Formula, Space group, System, Method, Remark, Result
Ag2SnGeS4, "Ama2, orthorhombic", O_S defect, ML-HSE06, further charges may be stable, transition level ε(+1/0) measured from the VBM 0.02 eV
La4HfSe2F12, "Fdd2, orthorhombic", -, ML-r2SCAN, without LO-TO splitting, highest Γ-point phonon frequency 498 1/cm
MgGeMoN4, "R3, rhombohedral", -, ML-HSE06, -, estimated band gap 3.29 eV
Tl2AgYCl6, "C2/m, monoclinic", -, ML-r2SCAN+rVV10, -, electron effective mass m* 0.72 m_e
MnS2, R-3m, Nb on Mn's site, ML-HSE06, further charges may be stable, transition level ε(+1/0) measured from the VBM 0.56 eV
IrGe4 (0001) [P3121] contact to MgSe (100) [Fm-3m], -, -, ML-r2SCAN+rVV10 with HSE06 band edges, this method failed a lab check, electron barrier height 0.72 eV
Au2ZnSb(10-1) surface, "C2/m, monoclinic", -, ML-r2SCAN, -, γ_surf 0.50 J/m²
Ni (111)/1L-GeS, -, -, ML-r2SCAN+rVV10 with HSE06 band edges, this method failed a lab check, electron barrier height 0.93 eV
"amorphous Ge–As–Se–S (17 at.% Ge, 6 at.% As, 15 at.% Se and 62 at.% S)", -, -, ML-r2SCAN+D3, a learned potential made the glass, estimated energy gap excluding band tails 2.24 eV
Al (111)/1L-HfS2, -, -, ML-r2SCAN+rVV10, -, unrelaxed work of separation W_sep 0.51 J/m²
Cd19GeSe6S14, "I4/m, tetragonal", -, ML-r2SCAN+rVV10, -, formation energy -0.69 eV/atom
CrB (111) [Cmcm]/Al2O3 (0001) [R-3c], -, -, ML-r2SCAN+rVV10, this method failed a lab check, work of separation 1.19 J/m²
SrLaCu2Rh4, P4/mmm, -, ML-r2SCAN, -, Drude plasma frequency 3.76 eV
O3Al, Fm-3m, "neutral Al vacancy, Al-rich", ML-r2SCAN, -, defect formation energy 10.08 eV
NbRuCuIr, Pmmm, -, ML-r2SCAN, -, bulk elastic modulus 261 GPa
RbAc3Mn3Cr5Cu3O21, "P21, monoclinic", -, ML-r2SCAN+U, -, effective mass (holes) 6.8 m_e